Machine-learning estimates, not calculations

tetragonal MoO2(101)/TiO(001) stack by ML-r2SCAN+rVV10 → work of separation 2.8 J/m²
Al(100)/BaSnF6(11-20) stack by ML-r2SCAN+rVV10 (remark: this method failed a lab check: work of separation) → work of separation 0.3 J/m²
P63/mmc Tc(0001) on P63/mmc Mg(0001) by ML-r2SCAN+rVV10 → work of separation 2.8 J/m²
Y4C5(010)/NiSi2(111) stack by ML-r2SCAN+rVV10 → work of separation 3.2 J/m²
BaAu2O4(112)/SrAu2O4(112) stack by ML-r2SCAN+rVV10 → work of separation 2 J/m²
SrCaGe(001)/AlPO4(0001) stack by ML-r2SCAN+rVV10 → work of separation 2.2 J/m²
Ac(110)/Ba3As2O8(01-12) stack by ML-r2SCAN+rVV10 (remark: this method failed a lab check: work of separation) → work of separation 1.1 J/m²
LaZn5(11-21)/YN(100) stack by ML-r2SCAN+rVV10 (remark: this method failed a lab check: work of separation) → work of separation 1.5 J/m²
CdTe(111)A/MgB9N(0001) stack by ML-r2SCAN+rVV10 → work of separation 0.8 J/m²
Pm-3m BaMoO3(100) on Fm-3m Al(110) by ML-r2SCAN+rVV10 → work of separation 1.9 J/m²
Re(0001)/TiSi2(001) (Fddd) stack by ML-r2SCAN+rVV10 → work of separation 5.4 J/m²
K2S(110)/TmOI(001) stack by ML-r2SCAN+rVV10 → work of separation 0.2 J/m²
AlB2(10-12)/Y2BiO2(101) stack by ML-r2SCAN+rVV10 → work of separation 1.5 J/m²
RbCl(100)/La2SiO5(010) stack by ML-r2SCAN+rVV10 → work of separation 0.5 J/m²
hexagonal Co(0001)/HgPo(100) stack by ML-r2SCAN+rVV10 → work of separation 2.1 J/m²
Cr3C2(001)/FeNi3(110) stack by ML-r2SCAN+rVV10 → work of separation 5 J/m²
ZrGe(001)/WB2(0001) stack by ML-r2SCAN+rVV10 → work of separation 4 J/m²
TaSb2(20-1)/SrMg2Sb2(10-11) stack by ML-r2SCAN+rVV10 (remark: this method failed a lab check: work of separation) → work of separation 0.7 J/m²
Fm-3m NbN(100) on Pmn21 Ag3PS4(100) by ML-r2SCAN+rVV10 (remark: this method failed a lab check: work of separation) → work of separation 1 J/m²
Zr3Te(100)/AgCuS(010) stack by ML-r2SCAN+rVV10 (remark: this method failed a lab check: work of separation) → work of separation 2.4 J/m²
TaB(010)/NiSi2(111) stack by ML-r2SCAN+rVV10 → work of separation 4.4 J/m²
corundum-type Al2O3(01−12)/Na(110) interface by ML-r2SCAN+rVV10 (remark: this method failed a lab check: a work of adhesion's change between two substrates) → work of separation 0.7 J/m²
Cmcm TiSi2(021) on P21/m TaS3(10-1) by ML-r2SCAN+rVV10 → work of separation 0.9 J/m²
Hf3Te2(001)/YB4(001) stack by ML-r2SCAN+rVV10 → work of separation 1.1 J/m²
Fm-3m PtIn2(110) on Pm-3m TiIr3(100) by ML-r2SCAN+rVV10 → work of separation 3.4 J/m²
MoSi2(001)/Ce(111) interface by ML-r2SCAN+rVV10 (remark: this method has passed no lab check, and failed one on pairs that react) → work of separation 3.2 J/m²
NbRu(101)/SrZnO2(001) stack by ML-r2SCAN+rVV10 (remark: this method failed a lab check: work of separation) → work of separation 2.4 J/m²
P4/mcc TaTe4(110) on Fm-3m LaSb(100) by ML-r2SCAN+rVV10 → work of separation 0.5 J/m²
Cu2ZnSiTe4(110)/LaYO3(100) stack by ML-r2SCAN+rVV10 → work of separation 0.8 J/m²
Ti2O(01-11)/AlSb(110) stack by ML-r2SCAN+rVV10 (remark: this method failed a lab check: work of separation) → work of separation 1.6 J/m²
CuAu(001)/Co2MnSi(110) stack by ML-r2SCAN+rVV10 → work of separation 3.4 J/m²
CuPd(110) on Ti-ended Ti5Si3(0001) (Mn5Si3 structure) by ML-r2SCAN+rVV10 (remark: this method has passed no lab check, and failed one on pairs that react) → work of separation 4 J/m²